Estimates for ideal, clean interfaces

Ti3AlC(100) covered by tungsten disilicide (001) by ML-estimated r2SCAN+rVV10 => interfacial work of separation 3.6 J m-2